1. ZnSn₂Sb (Pmm2): ML-r²SCAN+rVV10 formation energy from the elements 0.0 eV per atom
2. LaGa0.25In0.75O3/Sr0.5Pb0.5Sn0.75Ti0.25O3 on SrTiO3(001): an ML model of a dielectric-dependent hybrid + SOC (remark: this method failed a lab check) Ec(second layer) - Ec(first layer) -0.7 eV
3. Zn₃Au on top of Al₂O₃: ML-DFT (r2SCAN) (remark: a learned potential made the glass) rigid work of separation 0.8 J m-2
4. (010) Ra₃Si surface (Pnma): ML-DFT (r2SCAN) E_surf 0.3 J m-2
5. ZnCaP2O7 (P21/c): ML-hybrid DFT (HSE06) predicted Eg 6.7 eV
6. Pb(111) on ZnTiO3(0001) (ilmenite structure): ML-r²SCAN+rVV10 (remark: this method failed a lab check) ideal work of separation 0.7 J m-2
7. Y2GeSi (Pmc21), (010) surface: ML-DFT (r2SCAN) work function 2.5 eV
8. lithiophosphate-type Li₃PO₄(110)/Sb(0001) interface: ML-r²SCAN+rVV10 (remark: this method failed a lab check) ideal work of separation 0.2 J m-2